Rough figures, taken from calculations and perturbed at random.

With exchange and correlation described by approximate r2SCAN, the metastable ε(2+/+) − Ev for a sulfur vacancy defect in zinc-blende ZnS is about 2.25 eV.
This section concerns Ge on Y's site next to N on O's site in cubic Y2O3 (Ia-3), whose metastable ε(0/−) − Ev in approximate r2SCAN is 3.86 eV.
In approximate HSE06, the metastable ε(−/2−) − Ev associated with a tellurium vacancy defect adjacent to a zinc vacancy defect in zinc-blende ZnTe is about 0.8 eV.
As for boron-site carbon adjacent to boron-site carbon in c-boron nitride, the metastable ε(−/2−) − Ev with approximate r2SCAN comes out at 4.3 eV.
The approximate r2SCAN metastable ε(0/−) − Ev for Ca on Zr's site next to Cl on O's site in monoclinic ZrO2 (P21/c) is 0.26 eV.
Within the approximate HSE06 approximation, the metastable ε(2−/3−) − Ev for oxygen-site fluorine adjacent to interstitial hydrogen in alpha-beryllium oxide takes the value about 9.31 eV.
Approximate HSE06 puts the metastable ε(2−/3−) − Ev for aluminum-site silicon adjacent to a nitrogen vacancy defect in w-aluminum nitride at about 5.12 eV.
Using approximate HSE06, we find that the metastable ε(−/2−) − Ev for zinc-site lithium adjacent to zinc-site lithium in zinc-blende ZnSe is about 0.50 eV.
Next is a vacancy of Mg next to a vacancy of Mg in MgO (Fm-3m) (remark: v_Mg–v_Mg(0) can rearrange into a lower defect; the host may rearrange around v_Mg–v_Mg(0)), where approximate r2SCAN puts the metastable ε(0/−) − Ev at about 0.4 eV.
Note on oxygen-site nitrogen adjacent to an oxygen vacancy defect in cubic indium oxide (remark: the host may rearrange around N_O–v_O(+4)): metastable ε(4+/3+) − Ev with approximate r2SCAN is 0.1 eV.
In this work, the metastable ε(2−/3−) − Ev for a zirconium vacancy defect adjacent to interstitial hydrogen in ordered Hf₀.₅Zr₀.₅O₂ (Pc, #7, modeled as an ordered alloy) at the approximate r2SCAN level is 1.07 eV.
Based on approximate r2SCAN, the metastable ε(+/0) − Ev for germanium-site hafnium adjacent to interstitial hydrogen in quartz-type germanium dioxide is estimated at 4.4 eV.
The predicted metastable ε(4+/3+) − Ev for oxygen-site fluorine adjacent to oxygen-site nitrogen in rock-salt magnesium oxide (remark: F_O–N_O(+4) may not be converged), using approximate HSE06, is 0.08 eV.
